Crystal & Functional & Remark & Result \\
\hline
amorphous gallium-germanium-selenium (2 at.% Ga, 53 at.% Ge and 45 at.% Se) & ML-r2SCAN+rVV10 & a learned potential made the glass & Young's modulus 36.5 GPa \\
InPO$_4$ (011)/Ga$_2$AsP (100) [zincblende (110)] heterojunction & ML-r2SCAN+rVV10 with HSE06 band edges & - & VBO (InPO$_4$ − Ga$_2$AsP) -2.89 eV \\
Fdd2 Y3Ge5(001) on Fm-3m TaC(100) & ML-r2SCAN+rVV10 & this method failed a lab check & separation work 1.53 J/m2 \\
a-Si$_{26.7}$Sr$_{7.2}$Al$_{2.2}$O$_{63.9}$ & ML-r2SCAN with HSE06's shift & a learned potential made the glass; this method failed a lab check & estimated E$_g$ (Tauc) 6.60 eV \\